According to ML-r2SCAN+SOC, Cs5ClF4 in C2/m has a r2SCAN gap with the coupling of 5.57 eV.
According to ML-r2SCAN+SOC, C13H16Se2 in P-1 has a r2SCAN gap with the coupling of 2.68 eV.
At the ML-r2SCAN+SOC level, AlCoGd2O6 in P21/c shows a r2SCAN gap with the coupling of 2.01 eV.
According to ML-r2SCAN+SOC, CaB2S4O16 in P21 has a r2SCAN gap with the coupling of 7.10 eV.
At the ML-r2SCAN+SOC level, TiMg3O10P2 in P1 shows a r2SCAN gap with the coupling of 3.70 eV.
At the ML-r2SCAN+SOC level, AlSi29C29N in Cm shows a r2SCAN gap with the coupling of 2.28 eV.
At the ML-r2SCAN+SOC level, C24H34O6 in C2 shows a r2SCAN gap with the coupling of 3.80 eV.
At the ML-r2SCAN+SOC level, AgCoS2 in P21/m shows a r2SCAN gap with the coupling of 0.54 eV.
According to ML-r2SCAN+SOC, Ag3Zn3Tl3Fr2F28 in Pc has a r2SCAN gap with the coupling of 1.04 eV.
According to ML-r2SCAN+SOC, C19H13BrTe in Pc has a r2SCAN gap with the coupling of 2.31 eV.
At the ML-r2SCAN+SOC level, VO2Cl in Pnma shows a r2SCAN gap with the coupling of 2.05 eV.
At the ML-r2SCAN+SOC level, Mo3PtCs2O12 in R-3m shows a r2SCAN gap with the coupling of 1.48 eV.